1. ZnP₂O₆ (zinc metaphosphate) (space group C2/c), missing zinc atom, in the growth regime where the defect forms most readily: ML-r²SCAN with HSE06 band edges (remark: further charges may be stable) formation energy for EF in the middle of the band gap 0.75 eV
2. ordered Cd₀.₅Hg₀.₅S(112) slab (space group P-4m2): an ML model of the study of adsorption in HSE06 (starting from r²SCAN+rVV10's structures) CO adsorption energy (HSE06) -0.19 eV
3. SiC (silicon carbide) (space group F-43m), interstitial iron: an ML model of the study of a defect (r²SCAN, against HSE06's band edges, with one trapped carrier's self-interaction removed) (remark: further charges may be stable) defect formation energy E_f (EF at midgap, most favorable chemical potentials) 4.82 eV
4. Cu₃NbO₄(100) slab (space group Pmn2₁): ML-r2SCAN ionization energy 4.94 eV
5. amorphous In77Ge17Sn6 oxide: ML-r²SCAN+rVV10 (remark: a learned potential made the glass) density 6.49 g cm⁻³
6. Ag₂RaGeS₄ (space group I-42m), at a temperature of 300 K: ML-r2SCAN isotopically pure lattice thermal conductivity 0.79 W/m-K
7. amorphous Si49Al21B19Mg11 oxide: ML-r²SCAN+rVV10 (remark: a learned potential made the glass) elastic modulus (E) 69 GPa
8. Sr₂GeO₃(011) slab (space group Pbca): ML-r2SCAN ionization energy 3.99 eV